These calculated values have been blurred a little, so none is exact

[approximate HSE06] polar orthorhombic HfO2, C_O substitutional defect immediately neighbouring Sr occupying one Hf site: 0/-1 thermodynamic level (from VBM) = 3.14 eV
[approximate HSE06] Hf0.5Zr0.5O2 in hafnia's polar orthorhombic form, with Hf and Zr in alternate (001) planes, La_Zr substitution paired with La on the Zr site (remark: La_Zr–La_Zr(+1) has rearranged away from the named sites; the host may rearrange around La_Zr–La_Zr(+1); a lower state of La_Zr–La_Zr(+1) may be missing; La_Zr–La_Zr(0) has rearranged away from the named sites; the host may rearrange around La_Zr–La_Zr(0)): transition level above valence band (+1/0) = 0.6 eV